In place of calculations or measurements, all entries below give a machine-learned model's estimate of what the named method would yield. Some random noise has been added.

The surrogate r2SCAN+rVV10 data give the separation energy per unit area (after relaxation, impurity kept on the side that minimizes the energy) for the Cu(001)/aluminium diboride-type MgB2(10-11) boundary decorated with a sheet density of 7.4e14 Cl atoms per cm² (remark: this method has passed no lab check, and failed one on pairs that react) as 0.5 J/m².
If you need the pair dissociation energy (energy needed to split the neutral pair into isolated neutral defects) for GeO2 (P42/mnm) containing As on the O sublattice and the W-on-Ge substitution as nearest neighbours, surrogate HSE06 gives -0.05 eV.
Surrogate HSE06 puts the defect-pair binding energy for the P-on-O substitution in the first coordination shell of La substituting for Mg in MgO (remark: all defects neutral) at about 4.4 eV.
Within surrogate HSE06, the pairwise binding energy for one Cl atom in place of a host O atom with one N atom in place of a host O atom as its nearest neighbour in SnO2 (P42/mnm) (remark: all defects neutral) comes to 2.5 eV.
If surrogate HSE06 is used for Hf on the In sublattice as a nearest neighbour of Sb substituting for P in zinc-blende InP, the resulting complex binding energy (sum of the two neutral formation energies minus that of the neutral pair) is 0.1 eV.
Here the pairing energy (isolated neutral defects minus neutral pair, positive if bound) for germanium with one Hf atom in place of a host Ge atom sitting right next to Sn on the Ge sublattice is given by surrogate HSE06 as 0.1 eV.
The short answer is that the surrogate r2SCAN interfacial dopant segregation energy for interstitial Au at the interface of Rh on Ge(110) (remark: an idealized interface) is -2.5 eV.
The entry for a defect pair in La2O3 (P-3m1) with Be occupying one La site next to interstitial Cu records the surrogate HSE06 defect binding energy (pair and separate parts all uncharged, positive means bound) as about 5.10 eV.
Within the surrogate r2SCAN+rVV10 approximation, the impurity-modified work of separation for C54-type TiSi2(010) covered first with H at 5.9 atoms per nm² and then with Ta(110) (remark: this method has passed no lab check, and failed one on pairs that react) takes the value about 3.71 J/m2.
[surrogate HSE06] The neutral-interstitial binding energy for the vacancy-centred SiV cluster in Ge after capturing one Ta atom in an interstitial position is 3.72 eV.
With surrogate HSE06, the pair binding energy (neutral charge states, negative if unbound) for a single H atom replacing O next to substitutional S on the O site in Y2O3 is 0.4 eV.
The entry for a layer of Ti(0001) on a substrate of fluorite-type CaF2(111) with 0.67 ML of F sandwiched between them (remark: this method failed a lab check: a work of adhesion's change between two substrates) records the surrogate r2SCAN+rVV10 relaxed adhesion energy (work per area to split the interface, minimized over which surface keeps the impurity) as 0.8 J/m².
Our surrogate HSE06 estimate of the neutral binding energy (referenced to the two isolated neutral defects, positive if pairing is favoured) for the nearest-neighbour configuration of Fe on the Ge sublattice and the Fe_i defect in germanium is about 1.8 eV.
Here the defect-defect binding energy for vanadium at an interstitial site next to an extra Ti atom between lattice sites in germanium (remark: all defects neutral) is given by surrogate HSE06 as 1.9 eV.
In the case of Cu(111)/rock salt-type LiF(110) with an amount of H equivalent to 0.50 ML between film and substrate (remark: not checked against measurements), the work of adhesion (energy per area to part the interface into relaxed surfaces, leaving the impurity where the energy is lower) from surrogate r2SCAN is 0.3 J/m².
Estimated relaxed work of separation (cost per unit area of detaching the film, with the impurity on the more favourable face) for the CuZn(110)/Co2Si-type Ni2Si(210) interface after the addition of 1.2e15 S atoms per square centimetre (remark: this method has passed no lab check, and failed one on pairs that react) (surrogate r2SCAN+rVV10): about 1.5 J/m².
For reference, the surrogate r2SCAN segregation energy per dopant atom for a substitutional Al atom at the Ta5Si3/Ge(001) interface (remark: an idealized interface) is about -1.03 eV.
Evaluating the relaxed interfacial work of separation for the Ni(111)-on-TaN(001) (rock salt structure) interface carrying 0.39 ML of S (remark: this method has passed no lab check, and failed one on pairs that react) with surrogate r2SCAN+rVV10 gives 1.8 J/m2.
